Rough figures, taken from calculations and perturbed at random.

Within approximate r2SCAN+rVV10 with HSE06 band edges, the electron injection barrier for NiAl(110) on La2SiO5(−101) (X1 oxyorthosilicate structure) comes to about 2.68 eV.
In the approximate r²SCAN description of migration of the Zn interstitial in AlN (P6₃mc, #186, wurtzite, charge state 0), the (0 0 1) in-plane migration barrier is 0.59 eV.
[approximate r²SCAN] The rigid work of separation for Ir3Al on amorphous HfO2 (remark: a learned potential made the glass) is 2.32 J/m2.
What does approximate r2SCAN+rVV10 with HSE06 band edges give for the valence band offset of SnF₄ with respect to Ga₂AsP of a film of SnF₄(001) on Ga₂AsP(001) [zincblende (100)]? -5.70 eV.
Applied to Ge on Y's site next to a vacancy of Y in cubic Y2O3 (Ia-3), approximate r²SCAN gives the metastable transition level ε(−1/−2) measured from the VBM as 1.01 eV.
The predicted lowest energy found at a separation of 3.23 Å relative to the nearest-neighbor pair (charge state +2) for an Al-on-Ga substitution neighboring a F-on-N substitution in wurtzite GaN (P6₃mc, #186), using approximate r²SCAN, is about -0.08 eV.
Here the E_bind for neutral pair from neutral constituents (energy released on pairing) for Be on Ga's site next to Zr on Ga's site in β-Ga2O3 (C2/m) is given by approximate HSE as 4.17 eV.
Approximate HSE puts the E_bind for Fermi level at the valence band maximum (energy released on pairing) for a B-on-Si substitution neighboring a H interstitial defect in β-Si₃N₄ (P6₃/m, #176) at 0.11 eV.
Q: What is the approximate HSE 3D migration energy barrier E_m for migration of the F interstitial in LiTaO₃ (R3c, #161, rhombohedral, charge state -1)? A: about 0.50 eV.
